Surrogate-model predictions

estimated HSE run on zinc-blende carborundum, nickel interstitial paired with lutetium at the silicon position (remark: shallow levels aren't counted) finished: donor level (+/0) above E_v = 0.79 eV